# Surrogate-model predictions

ML-r2SCAN+rVV10 predicts that cubic ordered Mg3Al4Sb2.5As7.5 [F-43m] has a hole mass of 0.95 mₑ.
ML-r2SCAN+rVV10 predicts that tetragonal C2H12N6O8Se2Zn [I-42d] has a hole mass of 14.0 mₑ.
ML-DFT-r2SCAN gives CsNp(AsO4)2 [P-3] a hole mass of 12.4 mₑ.
ML-DFT-r2SCAN predicts that K5Pr4Si4O16F [I-4] has a hole mass of 13.1 mₑ.
ML-r2SCAN+rVV10 gives orthorhombic ordered FrCs0.75K0.5Rb0.75As [Cmm2] a hole mass of 1.75 mₑ.
ML-DFT-r2SCAN predicts that orthorhombic CsSnBi [Cmc21] has a hole mass of 0.49 mₑ.
ML-r2SCAN+U gives monoclinic LiCrSiO4 [P2/m] a hole mass of 5.3 mₑ.
ML-r2SCAN+rVV10 predicts that trigonal ordered SrTe0.2Se0.8 [P-3] has a hole mass of 0.80 mₑ.
ML-r2SCAN+rVV10 predicts that K5AgO2(CO3) [Pmm2] has a hole mass of 2.63 mₑ.
ML-DFT-r2SCAN gives Ra2Y4Ti5SnO20 [P63mc] a hole mass of 4.9 mₑ.
ML-DFT-r2SCAN predicts that rhombohedral CoSc7Cl12 [R-3] has a hole mass of 4.0 mₑ.
ML-r2SCAN+rVV10 predicts that Sr4Ni2Se3F6 [P-3m1] has a hole mass of 1.44 mₑ.
ML-DFT-r2SCAN gives monoclinic ordered TiAl1.5Ga0.5O5 [P21] a hole mass of 3.6 mₑ.
ML-DFT-r2SCAN gives Ca6NbOCl15 [Cc] a hole mass of 11.8 mₑ.
ML-r2SCAN+rVV10 gives CsLi3Ce6Tl2Po8S4 [Cmcm] a hole mass of 15.6 mₑ.
ML-r2SCAN+U predicts that monoclinic Pb2Co(PO4)2 [P21/c] has a hole mass of 11.0 mₑ.
ML-r2SCAN+rVV10 predicts that tetragonal KCu2AsS4 [I-42m] has a hole mass of 0.98 mₑ.
ML-DFT-r2SCAN predicts that monoclinic Cd(HSO4)2 [P21/c] has a hole mass of 7.1 mₑ.
ML-r2SCAN+rVV10 predicts that monoclinic Zn6Sb2C3O15 [P21/c] has a hole mass of 3.9 mₑ.
ML-DFT-r2SCAN gives triclinic Gd3YHf3O11 [P1] a hole mass of 2.20 mₑ.
ML-DFT-r2SCAN predicts that monoclinic EuLu2F8 [C2/m] has a hole mass of 47 mₑ.
ML-DFT-r2SCAN predicts that PuSc3Cl2O4F2 [Pmm2] has a hole mass of 45 mₑ.
ML-DFT-r2SCAN predicts that orthorhombic ordered Hf0.5Ti0.5O2 [Cmmm] has a hole mass of 1.72 mₑ.
ML-r2SCAN+rVV10 predicts that orthorhombic CsTl2CaI5 [Immm] has a hole mass of 1.03 mₑ.